Predictions of a model fitted to DFT for known or invented materials:

With ML-r²SCAN, we obtain for Al3GaCu5Ge (space group P-6) an ε2^inter(5 eV) of 6.36.
Calculations on Y₅PtAg₂ (space group Pbam, orthorhombic) with ML-r²SCAN yield an ε2^inter(5 eV) of 5.79.
Calculations on Cu5In6 (space group P-1) with ML-r²SCAN yield an ε2^inter(5 eV) of 3.68.
With ML-r²SCAN, we obtain for Mg₂In₆Ni₄Ag₃Pd (space group I4/mmm, tetragonal) an ε2^inter(5 eV) of 5.74.
With ML-r²SCAN, we obtain for HfAg2Ga2 (space group Pmmn) an ε2^inter(5 eV) of 8.5.
With ML-r²SCAN, we obtain for Zr₆SnNi (space group P4/mmm, tetragonal) an ε2^inter(5 eV) of 8.8.
Calculations on La₂Pd₄AgSb₃ (space group P-4m2, tetragonal) with ML-r²SCAN yield an ε2^inter(5 eV) of 7.22.
Calculations on BaMgRe9Ag2C6 (space group R3m) with ML-r²SCAN yield an ε2^inter(5 eV) of 10.4.
Calculations on Ti₆ZnPd₁₄Rh (space group Pnma, orthorhombic) with ML-r²SCAN yield an ε2^inter(5 eV) of 7.39.
With ML-r²SCAN, we obtain for ScLaCo2Sn2 (space group P4mm) an ε2^inter(5 eV) of 8.9.
With ML-r²SCAN, we obtain for SrIrSe (space group P2₁3, cubic) an ε2^inter(5 eV) of 5.18.
With ML-r²SCAN, we obtain for Hf₆As₂B (space group P-62m, hexagonal) an ε2^inter(5 eV) of 10.1.
Calculations on CrPdIr (space group I4mm, tetragonal) with ML-r²SCAN yield an ε2^inter(5 eV) of 7.05.
With ML-r²SCAN, we obtain for LaZnGa₆ (space group P4/mmm, tetragonal) an ε2^inter(5 eV) of 5.73.
With ML-r²SCAN, we obtain for Lu₂IrMgIn₄ (space group Amm2, orthorhombic) an ε2^inter(5 eV) of 7.48.
With ML-r²SCAN, we obtain for Zr₄GeC₂Bi (space group P-6m2, hexagonal) an ε2^inter(5 eV) of 10.5.
Calculations on Y₃Mg₂Al₁₁Rh (space group P3m1, trigonal) with ML-r²SCAN yield an ε2^inter(5 eV) of 6.70.
With ML-r²SCAN, we obtain for BiMgO₃ (space group Pnma, orthorhombic) an ε2^inter(5 eV) of 2.82.
With ML-r²SCAN, we obtain for La5Sc5Ga4Sn6Os20 (space group P-1) an ε2^inter(5 eV) of 10.8.
Calculations on ZrZnBi₂ (space group P2/m, monoclinic) with ML-r2SCAN+rVV10 yield an ε2^inter(5 eV) of 9.3.
Calculations on TaPd2Cu (space group P4/mmm) with ML-r²SCAN yield an ε2^inter(5 eV) of 9.2.
Calculations on LiHf35Ru14Rh28 (space group P4/mmm) with ML-r²SCAN yield an ε2^inter(5 eV) of 13.5.
Calculations on FeCuC (space group P-3m1) with ML-r²SCAN yield an ε2^inter(5 eV) of 7.69.
With ML-r²SCAN, we obtain for Mg₄Zn₃Ga₄ (space group P2/m, monoclinic) an ε2^inter(5 eV) of 2.25.